Surrogate-model predictions

Formula & Symmetry & System & Method & Remark & Result \\
\hline
monoclinic hafnia & P2_1/c & Lu_Hf-C_Hf pair & ML-predicted HSE06 & shallow levels aren't counted & transition level below conduction band (0/-1) 4.6 eV \\
CuAu-type In0.5Ga0.5As & - & Zn_Ga-Ca_In pair, an ordered alloy & ML-estimated HSE06 & shallow levels aren't counted & transition level below conduction band (0/-1) 0.57 eV \\
monoclinic ZrO2 & P21/c & Sc on Zr's site next to Zn on Zr's site & ML-estimated HSE06 & shallow levels aren't counted & transition level below conduction band (-1/-3) 3.62 eV \\
wurtzite GaN & P63mc & C on Ga's site next to interstitial Li & ML-HSE06 & shallow levels aren't counted & transition level below conduction band (+1/0) 0.3 eV \\
α-aluminum oxide & - & Cu_i-Ba_Al pair & surrogate HSE06 & shallow levels aren't counted & transition level below conduction band (+3/+2) 7.71 eV \\
β-Ga2O3 & C2/m & Li on Ga's site next to interstitial Ga & ML-estimated HSE06 & shallow levels aren't counted & transition level below conduction band (+3/+2) 3.91 eV \\
rhombohedral LAO & R-3c & Fe_i-Zr_Al pair & ML-estimated HSE06 & shallow levels aren't counted & transition level below conduction band (+3/+2) 3.29 eV \\
bixbyite indium(III) oxide & - & N_O-Fe_In pair & surrogate HSE06 & shallow levels aren't counted & transition level below conduction band (+4/+3) 1.76 eV \\
tetragonal rutile tin dioxide & - & Ga_Sn-B_Sn pair & ML-predicted HSE06 & shallow levels aren't counted & transition level below conduction band (+2/+1) 2.77 eV \\
IGZO & P2/m & W_In-Mg_In pair, an ordered alloy & ML-HSE06 & shallow levels aren't counted & transition level below conduction band (+2/+1) 0.58 eV \\
3C-silicon carbide & F-43m & Ti_C-Se_Si pair & ML-estimated HSE06 & shallow levels aren't counted & transition level below conduction band (+2/+1) 0.53 eV \\
boron nitride & F-43m & Va_B-F_N pair & ML-HSE06 & shallow levels aren't counted & transition level below conduction band (-1/-2) 1.81 eV \\
cubic BAs & F-43m & In on B's site next to Ta on B's site & ML-estimated HSE06 & shallow levels aren't counted & transition level below conduction band (+2/+1) 1.17 eV \\
2H-molybdenum disulphide & - & Re_Mo-Lu_Mo pair & ML-HSE06 & shallow levels aren't counted & transition level below conduction band (0/-1) 0.03 eV \\
wurtzite aluminum nitride & P6_3mc & S_N-As_N pair & ML-predicted HSE06 & shallow levels aren't counted & transition level below conduction band (+1/0) 0.41 eV \\
α-quartz SiO2 & P3221 & As on Si's site next to Hf on Si's site & surrogate HSE06 & shallow levels aren't counted & transition level below conduction band (+1/-1) 3.66 eV \\